We used a machine-learned model to estimate what the named method would give for every value below; these are not calculations or measurements. Some random noise has been added.

Property: dopant segregation energy (positive if the dopant prefers the semiconductor interior to every interface site); system: a single Ru interstitial located at the SiGe (001)/Ta₂Si boundary (remark: an idealized interface); ML-estimated DFT-r2SCAN value: -2.1 eV.
Checked the ML-estimated DFT-HSE06 binding energy (energy cost of separating the pair) for neutral pair from neutral constituents for the Al interstitial neighboring substitutional Bi in diamond-cubic germanium (Fd-3m) and got 0.77 eV.
When the (Bi(Si)–Bi(N)) defect complex in β-Si₃N₄ is treated with ML-estimated DFT-HSE06, the Eb for neutral defects (positive = bound) is about 3.8 eV.
For reference, the ML-estimated DFT-r2SCAN segregation energy per dopant atom for substitutional Te on the Ge site located at the Ge (001)/Yb₃Si₅ (AlB2 type with ordered vacancies) boundary (remark: an idealized interface) is -2.66 eV.
Note that the ML-estimated DFT-HSE06 interstitial trapping energy (energy before capture minus energy after, neutral charge states throughout) for an extra Sc atom between lattice sites attached to the vacancy-dopant cluster In2V in Si (silicon) is about 1.8 eV.
Q: What is the ML-estimated DFT-r2SCAN impurity-modified work of separation for the W (110)-on-WSi₂ (101) (molybdenum disilicide structure) interface carrying 2/3 ML of O (remark: not checked against measurements)? A: 1.11 J/m².
Result for a complex of a germanium vacancy and cobalt in an interstitial position (V_Ge–Co_i) in zinc-blende SiGe (ordered alloy phase), ML-estimated DFT-HSE06 level, binding energy (positive if they attract) (between neutral defects): 3.40 eV.
The ML-estimated DFT-HSE06 value of the E_bind (positive = bound) for neutral pair from neutral constituents for the lithium-palladium pair (Liᵢ–Pd_Hf) in monoclinic HfO₂ is 5.2 eV.
For the Cu–Fe complex (Cuᵢ–Fe_Si) in zinc blende SiGe (F-43m, chemically ordered alloy), we find the ML-estimated DFT-HSE06 complex binding energy for neutral pair from neutral constituents (positive means attraction) to be 1.9 eV.
For a N–Li defect pair (N_O–Li_i) in dicopper oxide (Cu2O) (Pn-3m), the complex binding energy for neutral defects (energy cost of separating the pair) expected from ML-estimated DFT-HSE06 is 1.77 eV.
Turning to Al₂O₃ (0001) (corundum structure) coated with Sb (0001), with P at 8.8 atoms per nm² at the boundary (remark: this method failed a lab check: a work of adhesion's change between two substrates), the ML-estimated r2SCAN+rVV10 separation energy per unit area (after relaxation, impurity kept on the side that minimizes the energy) amounts to 0.4 J/m².
If you need the interfacial work of separation for W (110)/Ti-terminated Ti₅Si₃ (0001) (Mn5Si3 structure) with Cl at a dose of 3.1e14 cm^-2 between film and substrate (remark: this method has passed no lab check, and failed one on pairs that react), ML-estimated r2SCAN+rVV10 gives 2.1 J/m².
ML-estimated DFT-HSE06 | the Au-Al pair ($\mathrm{Au_{Ge}}$–$\mathrm{Al_{i}}$) in zinc-blende SiGe (alloy with ordered site occupancy) | binding energy (positive if they attract) (between neutral defects) | about 2.0 eV
The ML-estimated r2SCAN+rVV10 relaxed separation energy per unit area for a film of TiN (001) on SiO₂ (0001) (quartz structure) with Cl at a dose of 6.8e14 cm^-2 at the interface (remark: this method failed a lab check: a work of adhesion's change between two substrates) is 0.43 J/m².
Entry for the In (101)-on-TiSi (210) (FeB structure) interface carrying N at an areal density of 6.9 nm^-2 (remark: this method has passed no lab check, and failed one on pairs that react): ML-estimated r2SCAN+rVV10 separation energy per unit area (after relaxation, impurity kept on the side that minimizes the energy) = about 1.1 J/m².
The complex binding energy (neutral defects, > 0 is attractive) obtained with ML-estimated DFT-HSE06 for the oxygen–vacancy complex (O_{i}–Vac_{Ge}) in zincblende SiGe (F-43m, chemically ordered alloy) is 1.9 eV.
